Rough figures, taken from calculations and perturbed at random.

For the valence offset (film less substrate) for I-42m Cu2ZnGeS4(110) on P63/mmc LiO(11-20), the approximate r2SCAN+rVV10 with HSE06 band edges value is about 1.04 eV.
The value we adopt for the approximate r2SCAN+rVV10 with HSE06 band edges valence offset (film less substrate) of a Bi$_2$Te$_2$Se(0001)/ZnTe(111)B stack is -0.28 eV.
The valence offset (film less substrate) obtained with approximate r2SCAN+rVV10 with HSE06 band edges for a BaHBr(101)/ZnSe(110) stack is -1.0 eV.
For P-1 HfZrO4(001) [baddeleyite (001)] on Fm-3m BaTe(100), the valence offset (film less substrate) expected from approximate r2SCAN+rVV10 with HSE06 band edges is about -2.51 eV.
Question: For P4/nmm SnO(001) on Fddd BaAu2P4(001), what is the valence offset (film less substrate) in approximate r2SCAN+rVV10 with HSE06 band edges? Answer: 0.0 eV.
In the case of an AlAsO$_4$(0001)/WS$_2$(0001) stack, the valence offset (film less substrate) from approximate r2SCAN+rVV10 with HSE06 band edges is about -3.92 eV.
Question: For a rhombohedral MoS$_2$(0001)/PbO(100) stack, what is the valence offset (film less substrate) in approximate r2SCAN+rVV10 with HSE06 band edges? Answer: about 0.26 eV.
This section concerns a B(11$\bar{2}$0)/InGaP$_2$(100) [zincblende (110)] stack, whose valence offset (film less substrate) in approximate r2SCAN+rVV10 with HSE06 band edges is about 0.28 eV.
Next is a La$_2$SiO$_5$(010)/CdZnTe$_2$(100) [zincblende (110)] stack, where approximate r2SCAN+rVV10 with HSE06 band edges puts the valence offset (film less substrate) at -2.97 eV.
If you need the valence offset (film less substrate) for a cubic ZnS(110)/HfSiO$_4$(101) stack, approximate r2SCAN+rVV10 with HSE06 band edges gives 1.91 eV.
For the valence offset (film less substrate) for a Li$_2$S(111)/Ag$_2$BaGeS$_4$(100) stack, the approximate r2SCAN+rVV10 with HSE06 band edges value is -0.9 eV.
The value we adopt for the approximate r2SCAN+rVV10 with HSE06 band edges valence offset (film less substrate) of a SrTiO$_3$(110)/GaGeTe(0001) stack is -2.22 eV.
Note that the approximate r2SCAN+rVV10 with HSE06 band edges valence offset (film less substrate) for a LaSeF(0001)/GeSb$_2$Te$_4$(0001) stack is about 0.14 eV.
For a system consisting of a PbTe(111)/Mg$_3$Sb$_2$(0001) stack, the approximate r2SCAN+rVV10 with HSE06 band edges valence offset (film less substrate) is -0.4 eV.
